# Output of a DFT surrogate for known or invented materials

We ran ML-r²SCAN on Cr₄Pd₂Ga₃ (space group No. 12) and found that its predicted E_gap is 0.00 eV.

When Y₀.₅₁Zr₀.₃₁Nb₀.₁₈Ox glass is calculated with ML-r2SCAN+rVV10 (remark: a learned potential made the glass), the density is 5.28 g/cc.

When Hf₆PbP (space group No. 200) is calculated with ML-r²SCAN, the plasma frequency ωp is 3.29 eV.

When Ga₂CrO₆ (space group No. 15) is calculated with ML-r²SCAN, the ε∞ is 3.59.